1. Pd20Ho3YLa8 (I4/mmm): ML-r2SCAN meta-GGA formation enthalpy -0.9 eV atom⁻¹